Estimates for ideal, clean interfaces

## titanium nitride (100)/yttrium monoselenide (100) interface
estimated r2SCAN+rVV10 results
W_sep: 1.02 J/m2

## P6/mmm LaZn5(11-21) on Fm-3m YN(100)
estimated r2SCAN+rVV10 results
remark: this method failed a lab check: work of separation
W_sep: 1.48 J/m2

## Pm-3n Nb3Te(110) on Pbca HfO2(010)
estimated r2SCAN+rVV10 results
remark: this method failed a lab check: work of separation
W_sep: 2.46 J/m2

## PdCu3(110)/zinc hexafluorostannate (01-12) interface
estimated r2SCAN+rVV10 results
remark: this method failed a lab check: work of separation
W_sep: 0.65 J/m2